Surrogate-model predictions

θ-Al2O3 in C2/m, Nb on Al's site next to interstitial Be by ML-estimated HSE -> E$_b$ (energy cost of separating the pair) for Nb$_\text{Al}^{×}$ + Be$_\text{i}^{×}$ ⇌ (Nb$_\text{Al}$–Be$_\text{i}$)$^{×}$ 0.93 eV
C in Fd-3m, Ga on C's site next to interstitial Mn by ML-estimated HSE -> E$_b$ (energy cost of separating the pair) for neutral pair from neutral constituents 5.11 eV
β-Si$_3$N$_4$, Zn dopant on a Si site next to a Ti dopant on a Si site (Zn$_\text{Si}$–Ti$_\text{Si}$) by surrogate HSE -> E$_b$ (energy cost of separating the pair) for Ti$_\text{Si}^{×}$ + Zn$_\text{Si}$′ ⇌ (Ti$_\text{Si}$–Zn$_\text{Si}$)′ 0.18 eV
beta-Ga$_2$O$_3$, Sc dopant on a Ga site next to a P dopant on a Ga site (Sc$_\text{Ga}$–P$_\text{Ga}$) by ML-estimated HSE -> E$_b$ (energy cost of separating the pair) for Fermi energy at the conduction band edge 0.24 eV
HfZrO4 in Pc, B on Hf's site next to Cd on Zr's site, an ordered alloy by estimated HSE -> E$_b$ (energy cost of separating the pair) for Fermi energy at mid-gap 0.2 eV
rutile GeO2 in P42/mnm, Mn on Ge's site next to interstitial Cr by ML-predicted HSE -> E$_b$ (energy cost of separating the pair) for Fermi energy at the conduction band edge 0.94 eV
monoclinic HfO$_2$, F interstitial next to a Ni dopant on a Hf site (F$_\text{i}$–Ni$_\text{Hf}$) by ML-HSE -> E$_b$ (energy cost of separating the pair) for Fermi level at the host's own trapped hole's level 0.38 eV
4H-SiC, N interstitial next to a Te dopant on a C site (N$_\text{i}$–Te$_\text{C}$) by ML-predicted HSE -> E$_b$ (energy cost of separating the pair) for Te$_\text{C}^{••}$ + N$_\text{i}^{•}$ ⇌ (Te$_\text{C}$–N$_\text{i}$)$^{•••}$ -1.25 eV
zircon-type HfSiO$_4$, Be dopant on a Si site next to an Ag dopant on a Hf site (Be$_\text{Si}$–Ag$_\text{Hf}$) by surrogate HSE -> E$_b$ (energy cost of separating the pair) for Ag$_\text{Hf}$′ + Be$_\text{Si}$′′ ⇌ (Ag$_\text{Hf}$–Be$_\text{Si}$)′′′ 0.17 eV
rutile TiO$_2$ in P4$_2$/mnm, #136, Ta dopant on a Ti site next to a N dopant on an O site (Ta$_\text{Ti}$–N$_\text{O}$) by ML-predicted HSE -> E$_b$ (energy cost of separating the pair) for N$_\text{O}^{•••••}$ + Ta$_\text{Ti}^{•}$ ⇌ (N$_\text{O}$–Ta$_\text{Ti}$)$^{••••••}$ -0.16 eV
c-In$_2$O$_3$, Hf dopant on an In site next to an As dopant on an In site (Hf$_\text{In}$–As$_\text{In}$) by ML-estimated HSE -> E$_b$ (energy cost of separating the pair) for Fermi level at the host's own trapped hole's level -0.46 eV
zinc blende Si$_{0.5}$Ge$_{0.5}$, Ni interstitial next to a F interstitial (Ni$_\text{i}$–F$_\text{i}$), atomically ordered alloy by estimated HSE -> E$_b$ (energy cost of separating the pair) for F$_\text{i}$′ + Ni$_\text{i}^{•}$ ⇌ (F$_\text{i}$–Ni$_\text{i}$)$^{×}$ 0.58 eV
zinc blende GaP, Zn dopant on a Ga site next to a La dopant on a Ga site (Zn$_\text{Ga}$–La$_\text{Ga}$) by ML-HSE -> E$_b$ (energy cost of separating the pair) for La$_\text{Ga}^{×}$ + Zn$_\text{Ga}$′ ⇌ (La$_\text{Ga}$–Zn$_\text{Ga}$)′ 0.06 eV
α-quartz SiO2 in P3221, Ag on Si's site next to I on O's site by ML-predicted HSE -> E$_b$ (energy cost of separating the pair) for Fermi energy at the conduction band edge 1.91 eV
diamond-cubic Ge in Fd-3m, Al on Ge's site next to interstitial N by surrogate HSE -> E$_b$ (energy cost of separating the pair) for neutral pair from neutral constituents 1.32 eV
zinc blende CdTe in F$\bar{4}$3m, #216, C interstitial next to a Cl dopant on a Te site (C$_\text{i}$–Cl$_\text{Te}$) by ML-predicted HSE -> E$_b$ (energy cost of separating the pair) for Fermi energy at the valence band edge -0.32 eV
c-BN, P dopant on a B site next to a Ba dopant on a B site (P$_\text{B}$–Ba$_\text{B}$) by ML-estimated HSE -> E$_b$ (energy cost of separating the pair) for Ba$_\text{B}$′ + P$_\text{B}^{×}$ ⇌ (Ba$_\text{B}$–P$_\text{B}$)′ 0.81 eV
monoclinic InGaZnO$_4$ in P2/m, #10, Hf dopant on a Zn site next to a Ge dopant on a Zn site (Hf$_\text{Zn}$–Ge$_\text{Zn}$), atomically ordered alloy by ML-HSE -> E$_b$ (energy cost of separating the pair) for Ge$_\text{Zn}^{••}$ + Hf$_\text{Zn}^{••}$ ⇌ (Ge$_\text{Zn}$–Hf$_\text{Zn}$)$^{••••}$ -1.07 eV
A-La$_2$O$_3$, Na dopant on a La site next to a C dopant on a La site (Na$_\text{La}$–C$_\text{La}$) by estimated HSE -> E$_b$ (energy cost of separating the pair) for neutral pair from neutral constituents 4.29 eV
bixbyite Y$_2$O$_3$, Nb dopant on an Y site next to a N dopant on an O site (Nb$_\text{Y}$–N$_\text{O}$) by ML-estimated HSE -> E$_b$ (energy cost of separating the pair) for neutral pair from neutral constituents 2.69 eV
zinc blende ZnSe in F$\bar{4}$3m, #216, Mg dopant on a Zn site next to an As dopant on a Zn site (Mg$_\text{Zn}$–As$_\text{Zn}$) by ML-HSE -> E$_b$ (energy cost of separating the pair) for As$_\text{Zn}^{•}$ + Mg$_\text{Zn}^{×}$ ⇌ (As$_\text{Zn}$–Mg$_\text{Zn}$)$^{•}$ 0.19 eV
wurtzite AlN in P63mc, Nb on Al's site next to interstitial C by estimated HSE -> E$_b$ (energy cost of separating the pair) for Nb$_\text{Al}^{•}$ + C$_\text{i}$′ ⇌ (Nb$_\text{Al}$–C$_\text{i}$)$^{×}$ 3.22 eV
monoclinic ZrO$_2$ in P2$_1$/c, #14, K interstitial next to a Nb dopant on a Zr site (K$_\text{i}$–Nb$_\text{Zr}$) by surrogate HSE -> E$_b$ (energy cost of separating the pair) for Nb$_\text{Zr}^{×}$ + K$_\text{i}^{•}$ ⇌ (Nb$_\text{Zr}$–K$_\text{i}$)$^{•}$ 0.18 eV
zircon-type ZrSiO$_4$, Zr self-interstitial next to a W dopant on a Si site (Zr$_\text{i}$–W$_\text{Si}$) by ML-estimated HSE -> E$_b$ (energy cost of separating the pair) for W$_\text{Si}^{•}$ + Zr$_\text{i}^{••}$ ⇌ (W$_\text{Si}$–Zr$_\text{i}$)$^{•••}$ 0.67 eV
cubic BAs, Cu dopant on a B site paired with an In dopant on a B site by ML-predicted HSE -> E$_b$ (energy cost of separating the pair) for Fermi energy at the conduction band edge 0 eV
zinc-blende InP in F-43m, K on In's site next to N on P's site by surrogate HSE -> E$_b$ (energy cost of separating the pair) for K$_\text{In}$′ + N$_\text{P}^{×}$ ⇌ (K$_\text{In}$–N$_\text{P}$)′ 0.86 eV
CuAu-I ordered In$_{0.5}$Ga$_{0.5}$As in P$\bar{4}$m2, #115, K interstitial next to a N dopant on an As site (K$_\text{i}$–N$_\text{As}$), atomically ordered alloy by ML-HSE -> E$_b$ (energy cost of separating the pair) for Fermi energy at the conduction band edge 0 eV
wurtzite ZnO in P63mc, Sn on Zn's site next to Ti on Zn's site by ML-estimated HSE -> E$_b$ (energy cost of separating the pair) for Sn$_\text{Zn}^{•}$ + Ti$_\text{Zn}^{•}$ + e⁻ ⇌ (Sn$_\text{Zn}$–Ti$_\text{Zn}$)$^{•}$ 0.16 eV
2H-MoS2 in P63/mmc, P on S's site next to interstitial Co by ML-predicted HSE -> E$_b$ (energy cost of separating the pair) for P$_\text{S}$′ + Co$_\text{i}^{•}$ ⇌ (P$_\text{S}$–Co$_\text{i}$)$^{×}$ 0.64 eV
α-SnO in P4/nmm, #129, C interstitial next to an Al dopant on a Sn site (C$_\text{i}$–Al$_\text{Sn}$) by estimated HSE -> E$_b$ (energy cost of separating the pair) for Fermi energy at the valence band edge 0.82 eV
diamond cubic Si in Fd$\bar{3}$m, #227, O interstitial next to a substitutional Ag atom (O$_\text{i}$–Ag$_\text{Si}$) by surrogate HSE -> E$_b$ (energy cost of separating the pair) for Fermi energy at the valence band edge 0.64 eV
ceria (CeO2) in Fm-3m, interstitial Fe next to interstitial K by estimated HSE -> E$_b$ (energy cost of separating the pair) for Fe$_\text{i}^{••••}$ + K$_\text{i}^{•}$ ⇌ (Fe$_\text{i}$–K$_\text{i}$)$^{•••••}$ -0.24 eV